# Surrogate-model predictions for materials that may not exist

| Compound | Symmetry | Case | Method | Remark | Result |
|---|---|---|---|---|---|
| cesium calcium tin iodide Cs₂CaSnI₆ | P2₁/c, #14 | (1 0 0) surface | ML-r2SCAN+rVV10 | - | surface energy per unit area 0.22 J m-2 |
| amorphous 70.1SiO₂·21.4La₂O₃·8.4Al₂O₃ | - | - | ML-HSE06 | a learned potential made the glass | predicted Eg including tail states 5.76 eV |
| ZrNp3O10 | P-1 | - | ML-r2SCAN+U | - | predicted band-gap energy 1.33 eV |
| barium actinium nitride Ba₂Ac₆N₇ | R3̄m, #166 | neutral N-site vacancy, in the nitrogen-rich limit | ML-r2SCANh | - | formation enthalpy 2.25 eV |